The (221) facet of TaIn3 [Pm-3m] was studied in ML-DFT-r2SCAN, where its adsorption energy of OH by r2SCAN equals -1.11 eV. Within ML-RPBE, the (110) surface of Hf2VRh [P4/mmm] is found to have an adsorption energy of H by RPBE of -0.89 eV. Within ML-RPBE, the (010) facet of Ho2Ni2As [Cmmm] is found to have an adsorption energy of H by RPBE of -0.62 eV. Within ML-RPBE, the (10-11) facet of Tm3Ge2Pt4O2 [P63/mmc] is found to have an adsorption energy of CO by RPBE of -1.19 eV. The (130) facet of Ta3P2Te2 [Cmmm] was studied in ML-RPBE, where its adsorption energy of Cl by RPBE equals -1.11 eV. The (211) facet of InGe2Sb [I-42d] was studied in ML-RPBE, where its adsorption energy of H by RPBE equals 0.12 eV. The (001) facet of V36Au12C25 [Cm] was studied in ML-DFT-r2SCAN, where its adsorption energy of CO by r2SCAN equals -0.65 eV. The (111) surface of SmNi3Ge [P4mm] was studied in ML-DFT-r2SCAN, where its adsorption energy of H2O by r2SCAN equals -0.76 eV. The (11-20) facet of GaGe4Te8 [R3m] was studied in ML-RPBE, where its adsorption energy of H by RPBE equals 0.16 eV. The (10-10) facet of Nb4SnC3 [P63/mmc] was studied in an ML model of the study of adsorption in HSE06 (starting from r2SCAN's structures), where its adsorption energy of O by HSE06 equals -1.01 eV. The (20-1) facet of DyCuAs [C2/m] was studied in ML-RPBE, where its adsorption energy of CH3 by RPBE equals 0.69 eV. Within an ML model of the study of adsorption in HSE06 (starting from r2SCAN's structures), the (10-1) surface of V3NiC [P21/m] is found to have an adsorption energy of HCOO by HSE06 of -3.01 eV.